Formula, Space group, System, Functional, Remark, Result
amorphous Hf35Si33B24Ga8 oxynitride with 42% N, -, -, ML-DFT (r2SCAN), a learned potential made the glass, static k value 11.3
rhombohedral RbLaO2 (0001) on top of rhombohedral YOF (0001), -, -, ML-r2SCAN+rVV10 with HSE06 band edges, -, Ev(RbLaO2) - Ev(YOF) 5.23 eV
C5H4CuN3O, Pnma, "native oxygen interstitial (O(i)), in the growth that favours it most", ML-r2SCAN with HSE06 band edges, further charges may be stable, formation energy (EF = Eg/2) 1.51 eV
Pm-3m PrCd(110) on R-3c InF3(0001), -, -, ML-r2SCAN+rVV10 with HSE06 band edges, this method failed a lab check; 4f levels left out, φBn -0.01 eV
Sn2Al2Ra2BaS10, I23, -, ML-DFT (r2SCAN), without LO-TO splitting, highest phonon wavenumber at q = 0 (without LO–TO splitting) 479 cm^-1
(100) C2H10CdF4N2 surface, P21/c, from the bulk band edges, ML-hybrid DFT (HSE06), -, ionization energy 8.61 eV
indium orthotantalate (InTaO4), C2/c, "(11-1) surface, from the bulk band edges", ML-hybrid DFT (HSE06), -, ionization energy 7.57 eV
amorphous (La2O3)0.58(B2O3)0.42, -, -, ML-r2SCAN+rVV10, a learned potential made the glass, formation energy E_f -3.37 eV atom⁻¹
amorphous Ga23Si22S55, -, -, an ML model of a learned potential, -, ρ_mass 2.57 g/cc
Hg4CdMg4SeS8, Cm, -, "ML-r2SCAN+rVV10, quasi-harmonic to first order", -, r2SCAN-calculated average linear thermal expansivity at T = 300 K 3.6 ppm/°C
Ba8Zn6As2O11, Cmmm, -, ML-hybrid DFT (HSE06), -, estimated bandgap energy 1.23 eV
CaSnO3/Ba0.5Pb0.5SnO3 interface on CaZrO3(001), -, -, an ML model of a dielectric-dependent hybrid + SOC, this method failed a lab check, Ec(Ba0.5Pb0.5SnO3) - Ec(CaSnO3) -0.85 eV